Approximate values from a learned model for real and hypothetical materials (not simulated directly).

ML-r2SCAN gives Zr4ZnBi2 in I4/mcm, no. 140 a bulk elastic modulus of 91 GPa.
ML-r²SCAN+rVV10 predicts that Au2Pt2In in P-3m1, no. 164 has a bulk elastic modulus of 171 GPa.
ML-r2SCAN predicts that ordered Cu2SBr0.5Cl0.5 in I-42m, no. 121 has a bulk elastic modulus of 68 GPa.
ML-LDA predicts that Sc6N3Se2 in C2/m has a bulk elastic modulus of 134 GPa.
ML-r2SCAN predicts that HfAlH in Cmcm, no. 63 has a bulk elastic modulus of 127 GPa.
ML-r2SCAN gives Sc3Al6Zn2Ni3F in P3m1 a bulk elastic modulus of 110 GPa.
ML-r²SCAN+rVV10 predicts that Ni3Zn2Sb in P-3m1 has a bulk elastic modulus of 162 GPa.
ML-r2SCAN gives Ca2CdFe4O9 in I41/amd, no. 141 a bulk elastic modulus of 140 GPa.
ML-r2SCAN gives CaPb2O2Br2 in C2/m, no. 12 a bulk elastic modulus of 23.2 GPa.
ML-r2SCAN gives Y2In17 in P63/mmc, no. 194 a bulk elastic modulus of 48.6 GPa.
ML-r2SCAN predicts that Dy2NH2 in P-3m1, no. 164 has a bulk elastic modulus of 115 GPa.
ML-r2SCAN gives Y2Co5Ni5P4 in P-43m, no. 215 a bulk elastic modulus of 178 GPa.